Surrogate-model predictions

[estimated r²SCAN+rVV10] film of Os (0001) on C40-type TaSi2 (11−21) (remark: this method has passed no lab check, and failed one on pairs that react): interfacial work of separation = 5.1 J m⁻²
[estimated r²SCAN+rVV10] Nb3Au (110) deposited on WN (0001): interfacial work of separation = 5.9 J m⁻²
[estimated r²SCAN+rVV10] trigonal La2O3 (01-11) deposited on BiAlO3 (11-20): interfacial work of separation = 1.3 J m⁻²
[estimated r²SCAN+rVV10] ZrW2 (111) deposited on PtIn2 (111): interfacial work of separation = 3.3 J m⁻²
[estimated r²SCAN+rVV10] hexagonal CdS (11-20) deposited on AgScO2 (11-20): interfacial work of separation = 0.7 J m⁻²
[estimated r²SCAN+rVV10] TaSb2 (001) deposited on Pb (111): interfacial work of separation = 1.7 J m⁻²
[estimated r²SCAN+rVV10] Immm Nb3B4(001) on Pnma PbCl2(001) (remark: this method failed a lab check: work of separation): interfacial work of separation = 1.5 J m⁻²
[estimated r²SCAN+rVV10] MgAu (110) deposited on Pd7Se2 (001): interfacial work of separation = 2.3 J m⁻²
[estimated r²SCAN+rVV10] Ni3C (10-14) deposited on Nb2Se (100): interfacial work of separation = 2.9 J m⁻²
[estimated r²SCAN+rVV10] Rh (111) deposited on Ti3AlC2 (0001): interfacial work of separation = 6 J m⁻²
[estimated r²SCAN+rVV10] Cs (100) deposited on Ta (100): interfacial work of separation = 0.7 J m⁻²
[estimated r²SCAN+rVV10] Pm-3m NdCd(110) on Fm-3m Li2Te(111) (remark: this method failed a lab check: work of separation): interfacial work of separation = 0.8 J m⁻²
[estimated r²SCAN+rVV10] Ta3N5 (001) deposited on CaCl2 (010): interfacial work of separation = 0.6 J m⁻²
[estimated r²SCAN+rVV10] InI (111) deposited on La2O2Te (102): interfacial work of separation = 0.6 J m⁻²
[estimated r²SCAN+rVV10] Mo (110) deposited on KZnF3 (110) (remark: this method failed a lab check: work of separation): interfacial work of separation = 1.3 J m⁻²
[estimated r²SCAN+rVV10] P63/mcm Ti5Si3(10-10) on R-3m Ti5Al2C3(0001): interfacial work of separation = 4.3 J m⁻²